(100)-oriented Sc3Sn2 surface in P4/nmm / ML-r2SCAN / vacuum work function 3.7 eV
La3Sn9Zn2 in Immm / ML-r2SCAN / B0 57 GPa
Ir2Si/zinc selenide (110) metal-semiconductor junction / ML-r2SCAN / interfacial energy σ 1.4 J m⁻²
amorphous Hf96Mg4 oxynitride with 41% N / ML-r2SCAN+rVV10 (remark: a learned potential made the glass) / formation energy relative to the pure elements -2.8 eV per atom
a-ZrO2 with a Co3Au overlayer / ML-r2SCAN (remark: a learned potential made the glass) / ideal work of separation with unrelaxed surfaces 1.1 J m⁻²
Zr in P6/mmm, Si as a dilute alloying solute / ML-r2SCAN / impurity solution energy relative to its pure element -1.0 eV
Fe3Ni in Immm / ML-r2SCAN / intrinsic resistivity at 300 K 5 μΩ·cm
(010)-oriented AgAlMgSe3 surface in Cm / ML-r2SCAN / ionization potential (IP) 5.9 eV
Hg8MnTe32Zn23 in P-42m / ML-HSE06 / predicted band-gap energy 1.5 eV
(001)-oriented Ba5O11Ru2 surface in C2/c, from the bulk band edges / ML-r2SCAN / ionization potential (IP) 2.9 eV
Ru in P63/mmc, dilute Hf solute / ML-r2SCAN / impurity solution energy relative to its pure element -0.5 eV
amorphous Ga67Al18Y15 oxynitride with 36% N / ML-HSE06 (remark: a learned potential made the glass) / predicted Eg (with band tails) 3.4 eV
Sr3La4O9 in R3 / ML-r2SCAN / direction-averaged coefficient of linear thermal expansion (CLTE) at room temperature 8 ppm/K
S0.37Ge0.23Si0.19Te0.15Se0.06 glass / ML-r2SCAN+D3 (remark: a learned potential made the glass) / predicted E_gap (excl. tail states) 1.8 eV
Ce2CrSe in P4/mmm, V_Ce migration, path: the easiest / ML-r2SCAN+rVV10 on a learned potential's paths / Em 0.9 eV
C3CoLi2Y3 in P42/mmc / ML-r2SCAN / predicted band-gap energy 0.0 eV
(112)-oriented AuCuPSr surface in I4mm / ML-r2SCAN / vacuum work function 3.6 eV
Fm-3m BaTe(100) on R-3c InBO3(10-14) / ML-r2SCAN+rVV10 with HSE06 band edges / valence band offset Ev(film) − Ev(substrate) 2.9 eV
Bi0.65Pb0.32Ba0.03O1.33 glass / ML-r2SCAN+rVV10 (remark: a learned potential made the glass) / elastic modulus (E) 31 GPa
magnesium ditelluride (110)/SrCaSi(001) junction / ML-r2SCAN+rVV10 (remark: this method failed a lab check) / work of separation 1.5 J m⁻²
Se0.68Ge0.17In0.15 glass / ML-r2SCAN (remark: a learned potential made the glass) / static relative permittivity εr 12
crystalline RuN on amorphous ZrO2 with 4.5 O/nm² between them / ML-r2SCAN (remark: a learned potential made the glass; this method failed a lab check) / effective work function (EWF) 5.1 eV
CaGa4O7(20-1) on zirconium diselenide (0001) / ML-r2SCAN+rVV10 with HSE06 band edges / valence band offset Ev(film) − Ev(substrate) -1.2 eV
(101)-oriented Ba3O5Pu surface in I4/mcm / ML-r2SCAN / ionization potential (IP) 3.2 eV
O25P6Si5 in R-3, Al_Si / ML-HSE06 (remark: further charges may be stable) / (0/-) thermodynamic transition level above the valence band edge 0.7 eV
CaMgO2 in P4/n, at 300 K / ML-r2SCAN+U / lattice thermal conductivity κ_pure of isotopically pure material 6 W/m·K
(210)-oriented CuInScY surface in F-43m / ML-r2SCAN / γ_surf 1.3 J m⁻²
YAsO4 in P21/c, Y on As's site / ML-r2SCAN with HSE06 band edges (remark: further charges may be stable) / (+/0) thermodynamic transition level above the valence band edge 1.7 eV
GaNPr3Ra2Se in I-4m2 / ML-r2SCAN / shear elastic modulus 23 GPa
monoclinic NbO4Sm / ML-HSE06 (remark: 4f levels left out) / predicted band-gap energy 5.3 eV
BiLu3O6 in P-1 / ML-r2SCAN (remark: without LO-TO splitting) / maximum zone-center phonon frequency (no LO-TO splitting) 627 cm^-1
amorphous Y54N46 oxide / ML-r2SCAN+rVV10 (remark: a learned potential made the glass) / formation energy relative to the pure elements -2.7 eV per atom